Machine-learning estimates, not calculations

{"compound": "zinc-blende ZnSe", "system": "interstitial As atoms carrying total charge 0", "method": "ML-r2SCAN", "hopping barrier for long-range diffusion [eV]": 0.54}
{"compound": "HfZrO4", "space_group": "Pc", "system": "nearest-neighbor pair of N substituting for O and a Li_Zr substitution, an ordered alloy", "method": "surrogate HSE06", "energy gain upon Li_Zr(-3) + N_O(+3) → Li_Zr–N_O(0) [eV]": 2.98}
{"compound": "BN", "space_group": "F-43m", "system": "single O atom replacing N and substitutional Cl on the N site on neighbouring sites", "method": "estimated HSE06", "pair binding energy (Cl_N(+2) + O_N(+1) → Cl_N–O_N(+3)) [eV]": -1.5}
{"compound": "CuAu-I ordered InGaAs2", "space_group": "P-4m2", "system": "Cu_i interstitial beside Ca at a Ga site, an ordered alloy", "method": "ML-HSE06", "pair binding energy (Ca_Ga(-1) + Cu_i(+1) → Ca_Ga–Cu_i(0)) [eV]": 0.48}